Crystal & Space group & Method & Remark & Highest zone-center phonon [cm-1] \\
\hline
BaCrAsO₆ & P312, trigonal & ML-PBE0 & without LO-TO splitting & 742 \\
Li₂MnO₃ & C2/m, monoclinic & ML-r²SCAN+U & without LO-TO splitting & 660 \\
ZnCoTe & Pmn21 & ML-r²SCAN+rVV10 & without LO-TO splitting & 249 \\
Rb4WO5 & I4 & ML-DFT-r2SCAN & without LO-TO splitting & 793 \\